Approximate values: calculated results with some random noise added.

In the case of Sn substituting for Ga or In at the In0.25Ga0.75As/GaAs(001) interface (1.56×10¹⁴ per cm²), the energy of partitioning from GaAs into In0.25Ga0.75As from approximate hybrid DFT (HSE06) is about -0.14 eV.
The short answer is that the approximate hybrid DFT (HSE06) partitioning energy (bulk Si0.5Ge0.5 minus bulk Si) for Se_Ge or Se_Si at the Si0.5Ge0.5/Si(110) interface (1.19×10¹⁴ per cm²) (remark: the alloy is an ordered stand-in) is about 0.0 eV.
Our approximate hybrid DFT (HSE06) estimate of the impurity energy in bulk germanium relative to bulk silicon for Mg in place of Ge or Si at the interface of Ge on Si(001) (1.69×10¹⁴ per cm²) is about -0.9 eV.
Within approximate DFT (r2SCAN), the partitioning energy (bulk Si0.75Ge0.25 minus bulk Si) for In_Ge or In_Si at the Si0.75Ge0.25/Si(110) interface (1.19×10¹⁴ per cm²) (remark: the alloy is an ordered stand-in) comes to about -0.09 eV.
